Rough figures, taken from calculations and perturbed at random

litharge-type SnO, complex of substitutional N on the O sublattice and an Y atom occupying a Sn site by approximate HSE06 (remark: N_O–Y_Sn(0) has rearranged away from the named sites) → pair binding energy at total charge 0 0.29 eV
HfZrO4 (space group Pc), vacancy left by a missing O atom paired with one Y atom in place of a host Zr atom at nearest-neighbour distance, an ordered alloy by approximate HSE06 → pair binding energy (Y_Zr(0) + v_O(+2) → Y_Zr–v_O(+2)) 0.66 eV
corundum (Al2O3), Ge-on-Al substitution as a nearest neighbour of Zr substituting for Al by approximate HSE06 → binding energy associated with Ge_Al(-1) + Zr_Al(0) → Ge_Al–Zr_Al(-1) 1.05 eV
ferroelectric orthorhombic HfO2, single H interstitial with Si on the Hf sublattice as its nearest neighbour by approximate HSE06 → binding energy (positive if they attract) (between neutral defects) 1.85 eV